Machine-learning estimates

Calculations on ringwoodite (Mg$_{2}$SiO$_{4}$) (at T = 300 K) with ML-r²SCAN yield an isotopically pure lattice thermal conductivity of 35 W m-1 K-1.